melt-quenched amorphous CH (atomic ratio C:H = 71:29, 2.084 g/cc) / ML-r2SCAN+rVV10 (remark: a learned potential made the glass) / formation energy: 0.28 eV atom⁻¹
C2H7B7P2ICl (space group P21/c) / ML-r2SCAN / estimated band gap: 3.61 eV
HfNa5As3 (space group P21/c) / ML-r2SCAN / electron band mass: 1.60 m_e
melt-quenched amorphous Si0.47Ge0.39Ba0.14O1.86 / ML-r2SCAN+rVV10 (remark: a learned potential made the glass) / Young's modulus E: 54 GPa